Crystal; Theory; GB segregation free energy [eV]
Ru host with B solute at T = 500 K; ML-DFT (r2SCAN); -1.7
Re in Al at 600 K; ML-DFT (r2SCAN); -0.3
Cu host with Fe solute at T = 600 K; ML-DFT (r2SCAN); -0.1
Sb in W at 900 K; ML-DFT (r2SCAN); -1.8
Mo host with Ti solute at T = 650 K; ML-DFT (r2SCAN); -0.1
Ag host with F solute at T = 400 K; ML-DFT (r2SCAN); -0.7
Pt host with Tl solute at T = 500 K; ML-DFT (r2SCAN); -0.5
Sn in Ag at 400 K; ML-DFT (r2SCAN); -0.2
Mg in Ir at 900 K; ML-DFT (r2SCAN); -0.4
W host with H solute at T = 650 K; ML-DFT (r2SCAN); -1.4
Ru host with Ca solute at T = 650 K; ML-DFT (r2SCAN); -1.1
Cu host with Ga solute at T = 850 K; ML-DFT (r2SCAN); -0.2